(110) tetragonal Ca$_{4}$In$_{3}$Ge surface (P4/mmm, No. 123) by ML-DFT (r2SCAN) → work function 3.2 eV
a-Ta$_{26.02}$Pb$_{3.33}$Ga$_{0.91}$O$_{69.74}$ by ML-r2SCAN with HSE06's shift (remark: a learned potential made the glass; this method failed a lab check) → predicted Tauc gap 4.5 eV
fcc Cu, Si in dilute solid solution by ML-DFT (r2SCAN) → heat of solution from its element -0.2 eV
GeMo2N4 (Fdd2), (131) surface by ML-DFT-PBEsol → work function 4.8 eV
a-C:H (83 at.% C and 17 at.% H, mass density 2.649 g cm⁻³) by ML-r2SCAN+rVV10 (remark: a learned potential made the glass) → formation energy 0.5 eV/atom
amorphous Ta0.9Pr0.1O2.4 on 4H-SiC by ML-r2SCAN with hybrid band edges (remark: a learned potential made the glass; this method failed a lab check; 4f levels left out) → electron barrier 0.4 eV
Sc3Ag3Sb4 (I-43d) by ML-DFT (r2SCAN) → mean electron effective mass 0.5 m_e
(001) monoclinic BaMoO$_{4}$ surface (P2$_{1}$/c, No. 14) by ML-DFT (r2SCAN) → ionization energy 7.2 eV
2L-SiAs$_{2}$ by ML-r2SCAN+rVV10 (remark: this method failed a lab check) → work of separation 0.29 J/m²
(210) cubic CdS$_{2}$ surface (Pa$\bar{3}$, No. 205), from the bulk band edges by ML-DFT (r2SCAN) → ionization energy 5.3 eV
fcc Pt(111) on an orthorhombic Y$_{3}$GaO$_{6}$(110) substrate by ML-r2SCAN+rVV10 with HSE06 band edges (remark: this method failed a lab check) → electron barrier 2.9 eV
Fr<sub>2</sub>SrCaI<sub>2</sub>Cl<sub>8</sub> (No. 2) by ML-r2SCAN+rVV10 → formation energy -1.9 eV/atom
monoclinic Lu$_{2}$Hf$_{2}$O$_{7}$ (C2/m, No. 12), interstitial H (H$_{i}$) by an ML model of the study of a defect (r2SCAN, against HSE06's band edges, with one trapped carrier's self-interaction removed) (remark: further charges may be stable) → defect's formation energy in mid-gap, under the growth that favours it 0.7 eV
trigonal CaMgBe$_{2}$Se$_{2}$O$_{2}$ (P3$_{1}$21, No. 152) by ML-DFT (r2SCAN) → predicted band gap 3.7 eV
monoclinic Zn$_{3}$Se$_{2}$S (Cc, No. 9), Li incorporated on the Zn sublattice (Li$_{Zn}$) by ML-r2SCAN with HSE06 band edges (remark: further charges may be stable) → transition level above valence band (0/-1) 0.1 eV
amorphous Ir54Ta26Al20 oxide by ML-r2SCAN+rVV10 (remark: a learned potential made the glass) → density 7.4 g/cm³
orthorhombic Ag$_{2}$Al$_{3}$ (Immm, No. 71) by ML-DFT (r2SCAN) → shear modulus 35 GPa
SrHf6S4 (Cmcm) by ML-DFT (r2SCAN) → bulk modulus 114 GPa
(110) α-Cu$_{7}$PSe$_{6}$ surface by ML-r2SCAN+rVV10 → surface energy 0.4 J/m2
rhombohedral LaPrTaNbO$_{8}$ (R$\bar{3}$m, No. 166), Pr–Nb antisite pair, charge: 0 by ML-r2SCAN+U → energy to exchange two nearby atoms 2.5 eV
monoclinic Ca$_{2}$Y$_{3}$TeSe$_{4}$ (C2/m, No. 12) by ML-DFT (r2SCAN) → formation energy -2.0 eV/atom
Pd(111)/ReO$_{3}$(110) (rhenium trioxide type) stack by ML-r2SCAN+rVV10 (remark: this method failed a lab check) → work of separation 0.7 J/m²
Zr3Bi5C3 (P321), (10-10) surface by ML-DFT (r2SCAN) → work function 4.0 eV
a-Ti$_{25.8}$La$_{7}$Sc$_{2.1}$O$_{65.2}$ by ML-r2SCAN+rVV10 (remark: a learned potential made the glass) → density 4.5 g/cm³